Estimates, from a fitted model

For each compound: ML-estimated ionization energy [electron volts]; ML-estimated volume per atom V₀ [Å³ per atom]; ML-estimated Debye temperature θ_D [K]
CsK2As: 1.82 37 160
Zn1.37In0.63N2: 5.25 12.5 440
CH6NSnF3: 7.38 10.1 250
RbK2As: 2.02 36 180
Li2MgCd4Te6: 5.93 31 170
Te3P2: 4.95 27 180
Ba5Li2Mo3O15: 6.20 13.6 380
HgCSO: 6.80 19.7 140
Cd2Rh2S5: 5.59 19.0 260
NiGeO3: 6.90 9.8 610
TlSiSe3: 5.70 27 150
CaHg4Si6S6Br4N6: 6.75 21 230
Ge0.7Sn0.3Bi2Te4: 5.31 32 150
NiAsS3: 6.21 18.8 250
Zn4SO2Te: 6.12 17.3 300
TiSn2Br4Cl8: 7.93 32 140
LiNbCl6: 8.61 24 210
SiH9C5Br3N6: 7.20 13.6 210
K3B3As4: 3.67 25 220
Al2SnBeP4: 5.89 20 480
LiEu4C3Cl3N6: 4.47 17.1 280
CoPSe3: 5.71 21 200
SrSn0.95Hf0.05O3 (space group Pnma): 7.41 13.1 500
Zn1.73Sn0.27N2: 5.57 11.6 480